Machine-learning estimates, not calculations

[surrogate HSE06] α-Al2O3, Fe_Al-O_i complex: stabilization energy of the pair in Fe_Al(-1) + O_i(-2) → Fe_Al–O_i(-3) = -0.06 eV